Estimates for ideal, clean interfaces

P6_3/mmc ruthenium(0001) on Pm-3m ruthenium aluminide (111) / ML-r2SCAN+rVV10 / work of separation: 4.75 J/m2
P6/mmm SrPd5(10-10) on P-6m2 tungsten carbide (11-20) / ML-r2SCAN+rVV10 / work of separation: 3.96 J/m2
P6_3/mmc holmium(0001) on I4/mcm Hf2Ge(112) / ML-r2SCAN+rVV10 / work of separation: 3.1 J/m2
I4/m Ti5Te4(110) on P6_3/mmc tungsten diselenide (0001) / ML-r2SCAN+rVV10 (remark: this method failed a lab check: work of separation) / work of separation: 0.3 J/m2
Fm-3m palladium(100) on I-42d CaGeN2(001) / ML-r2SCAN+rVV10 (remark: this method failed a lab check: work of separation) / work of separation: 2.74 J/m2
Pm-3m AuZn(100) on R32 trinickel diselenide (10-11) / ML-r2SCAN+rVV10 / work of separation: 1.58 J/m2
P-3m1 CaZn2As2(10-11) on Pnma SrHfO3(010) / ML-r2SCAN+rVV10 / work of separation: 1.11 J/m2
Im-3m Mo(100) on F-43m SiC(110) / ML-r2SCAN+rVV10 (remark: this method failed a lab check: work of separation) / work of separation: 4.03 J/m2